formula	theory	remark	φ_Bn [eV]
hexagonal TaB2(0001)/hexagonal Mg3BN3(10-10) stack	ML-r2SCAN+rVV10 with HSE06 band edges	this method failed a lab check	0.84